Surrogate-model predictions

wurtzite AlN, complex of Fe replacing Al and Fe replacing Al by ML-HSE => binding energy Eb (positive if bound) for neutral pair from neutral constituents 0.2 eV
wurtzite GaN [P6₃mc], complex of Mg replacing Ga and Nb replacing Ga by ML-predicted HSE => binding energy Eb (positive if bound) for EF = Ev + Eg/2 1.06 eV
monoclinic HfO2 [P21/c], Be on Hf's site next to a vacancy of Hf by estimated HSE (remark: shallow levels aren't counted) => acceptor level (0/-1) above Ev 1.6 eV
α-Al2O3 [R-3c], Cl on O's site next to Re on Al's site by ML-HSE (remark: shallow levels aren't counted) => double acceptor level (-1/-2) above Ev 7.77 eV